To the reader: each result here is what a machine-learned model estimates the named functional would give, not a calculation or measurement. Some random noise has been added.

[ML-estimated HSE06] The cluster binding energy (isolated neutral vacancy and dopants minus the neutral cluster) for the BeNV complex in α-germanium is 2.7 eV.
In the ML-estimated HSE06 description of Ga on Si's site next to interstitial Na in zinc-blende SiGe (F-43m, an ordered alloy), the binding energy (> 0 is attractive) for neutral defects is 1.7 eV.
We report the ML-estimated HSE06 binding energy for neutral defects (isolated defects minus complex) for the Al_i-Ti_Si associate in diamond cubic Si (Fd-3m, #227) as 1.61 eV.
ML-estimated HSE06 | the Au(Ge)–Re(Ge) pair in diamond-cubic germanium (Fd-3m, #227) | binding energy Eb for neutral defects (positive means attraction) | about 0.53 eV
Density functional theory with ML-estimated HSE06 puts the binding energy E_b (positive = bound) for neutral defects for the complex formed by substitutional gallium and a cobalt interstitial defect in diamond cubic Si (Fd-3m) at 1.2 eV.
The predicted E_bind (positive means attraction) for neutral pair from neutral constituents for the vacancy–zinc complex (Vac_{Si}–Zn_{Si}) in zinc-blende Si₀.₅Ge₀.₅ (an ordered alloy), using ML-estimated HSE06, is 1.09 eV.
If you need the binding energy of the complex for neutral pair from neutral constituents (energy cost of separating the pair) for a defect pair of a substitutional indium impurity and a substitutional rhenium impurity in Si (elemental silicon), ML-estimated HSE06 gives about 0.2 eV.
ML-estimated HSE06 puts the sequential binding energy (energy with which the preformed neutral cluster holds one further neutral interstitial) for interstitial Zr held at a vacancy whose nearest neighbours include three S in diamond cubic Si (Fd$\bar{3}$m, #227) at about 2.6 eV.
For Hf on Ge's site next to interstitial S in diamond-cubic Ge (Fd-3m), the E_bind (neutral pair from neutral constituents, energy released on pairing) at the ML-estimated HSE06 level of theory is 1.6 eV.
With ML-estimated HSE06, the stepwise interstitial binding energy for one Ag atom in an interstitial position added to the S2V complex in diamond cubic Si (Fd-3m) (remark: all defects neutral) is 3.58 eV.
